Surrogate-model predictions

Compound; Theory; Remark; Result
trigonal SiTe₂(0001)/tetragonal Ta₅Si₃(211) stack; surrogate r2SCAN+rVV10; -; separation work 2.62 J m-2
Rh(111) on B-ended TaB2(0001) (aluminium diboride structure); surrogate r2SCAN+rVV10; this method has passed no lab check, and failed one on pairs that react; ideal work of separation (W_sep) 4.65 J m-2